## CaNb on a HfO₂ substrate, interfacial oxygen 7 nm⁻²
ML-DFT (r2SCAN) results
remark: a learned potential made the glass; this method failed a lab check
effective work function: 3.28 eV

## crystalline La₃W on an Al₂O₃ substrate, interfacial oxygen 2 nm⁻²
ML-DFT (r2SCAN) results
remark: a learned potential made the glass; this method failed a lab check
effective work function: 3.13 eV

## FeGa on a SiO₂ substrate
ML-DFT (r2SCAN) results
remark: a learned potential made the glass; this method failed a lab check
effective work function: 4.26 eV

## RuMo on a ZrO₂ substrate
ML-DFT (r2SCAN) results
remark: a learned potential made the glass; this method failed a lab check
effective work function: 4.17 eV